S9 Se2 Si1 Tm12 in P-6m2, (20-21) surface plane | ML-RPBE | DFT-RPBE adsorption energy E<sub>ads</sub> of H: -0.71 eV
BeCd<sub>2</sub>P<sub>4</sub>Zn<sub>3</sub>(0001) surface in No. 164 | ML-r2SCAN | r²SCAN ΔE<sub>ads</sub>(F): -0.56 eV